Output of a DFT surrogate for real and hypothetical materials

According to ML-HSE, monoclinic GaAt₃ (001) (C2/m) (from the bulk band edges) has an ionization energy of 6.1 eV.
At the ML-r²SCAN level, triclinic BaCaZr₈(PO₄)₁₂ (P1̄) (remark: without LO-TO splitting) shows a highest zone-center phonon frequency of 1244 cm-1.